Surrogate-model predictions for possibly hypothetical materials (not simulated directly).

formula, space group, functional, absorption of a small sphere in water (400 to 700 nm) [μm²/μm³]
Pt10BP4, "R-3m, rhombohedral", ML-r2SCAN, 16.0
Sr5Ca10Si6, "P4/nmm, tetragonal", ML-r2SCAN, 18.7
Pr2PdPt3Sn2, "P3m1, trigonal", ML-r2SCAN, 19.8
Ho2Hf2Al10Si3, P1, ML-r2SCAN, 10.2
La3Ir4Si4, "Immm, orthorhombic", ML-r2SCAN, 14.8
Sr4Sb3Al, Pmm2, ML-r2SCAN, 9.3
MoRh4Pt4, "I4/mmm, tetragonal", ML-r2SCAN, 6.77
La7GeBi2N2, "I4/mmm, tetragonal", ML-r2SCAN+rVV10, 14.3
LaInZn17, "R3m, rhombohedral", ML-r2SCAN, 7.18
Ti2BeCu, P4/mmm, ML-r2SCAN, 16.3
La2GaTe, "R-3m, rhombohedral", ML-r2SCAN, 19.5
Y2SnTe3, "P-3m1, trigonal", ML-r2SCAN+rVV10, 9.3
La5Ni2Pd5, "C2/m, monoclinic", ML-r2SCAN, 17.1
Ba2AuGe3, "Fmmm, orthorhombic", ML-r2SCAN, 13.2
Ga2Pt4P3, "I-4m2, tetragonal", ML-r2SCAN, 12.0
MgAlTi6N8, "Fm-3m, cubic", ML-r2SCAN, 22.8